Mg5Rh6Ti (#123)
functional: ML-r²SCAN
bulk modulus: 138 GPa

Cr6GaSn (#200)
functional: ML-HSE
predicted band gap: 0.0 eV

Na3Al2(PO4)3 (Ia-3d), Al and Na on each other's sites, charge: 0
functional: ML-r²SCAN
energy to exchange two nearby atoms: 4.3 eV

Cl8Cs2Sr3 (#12)
functional: ML-r2SCAN+rVV10
mean electron mass: 0.5 electron masses

Al3Be on amorphous HfO2
functional: ML-r²SCAN
remark: a learned potential made the glass
unrelaxed work of separation: 2.3 J/m²

Bi3Cu3Si2 (#31)
functional: ML-r2SCAN+rVV10
plasma frequency: 4.3 eV

Li2TlSb (Fm-3m)
functional: ML-HSE
predicted band gap: 0.3 eV

(011)-oriented AuBeNiTi surface (#13)
functional: ML-r²SCAN
surface energy: 1.8 J/m²

melt-quenched amorphous Al0.55Si0.31Sr0.14O1.25N0.22
functional: an ML model of a learned potential
density: 3.0 g/cm³

CoO16Sn14Zn (#123)
functional: ML-r2SCAN+U
hole mass: 1.8 m_e

Au3CaRh (#63)
functional: ML-r²SCAN
energy of formation: -0.4 eV per atom

monolayer WSSe (S side down) on Zr(10-10)
functional: ML-r2SCAN+rVV10 with HSE06 band edges
remark: this method failed a lab check
electron barrier: 0.8 eV